Q: What does ML-r2SCAN give for rhombohedral MgBaO2 (space group R-3m)?
A: The static ε_r is 27.9.

Q: What does ML-r2SCAN give for monoclinic In3V8Sc3Mg6O32 (space group C2/c)?
A: The static ε_r is 15.8.

Q: What does ML-r2SCAN and HSE06 give for orthorhombic YGd3O6 (space group Cmc2_1)?
A: The static ε_r is 16.3.

Q: What does ML-r2SCAN and r2SCAN+rVV10 give for cubic cesium hexaiodoplatinate (Cs2PtI6) (space group Fm-3m)?
A: The static ε_r is 7.1.

Q: What does ML-r2SCAN give for cubic Cu3ScTh4Sr8O16 (space group P-43n)?
A: The static ε_r is 20.0.

Q: What does ML-r2SCAN+U, with HSE06's ε∞ give for monoclinic nickel tantalate (NiTa2O6) (space group P2_1/c)?
A: The static ε_r is 30.2.

Task: estimate the ML-r2SCAN+rVV10 and HSE06 result for monoclinic C10H22N2O4Zn (space group C2/c).
Answer: static ε_r 3.85

Task: estimate the ML-r2SCAN result for K6Si2O7 (space group P21/c).
Answer: static ε_r 7.2